Estimates, from a fitted model

At room temperature, GaInN has an ML-estimated shear modulus of 51 GPa. At room temperature, CoAsZn₀.₀₂Rh₀.₉₈ has an ML-estimated shear modulus of 61 GPa. At room temperature, Mn0.95Cu0.05 has an ML-estimated shear modulus of 60 GPa. At room temperature, Ba2Zn2P2O has an ML-estimated shear modulus of 37 GPa.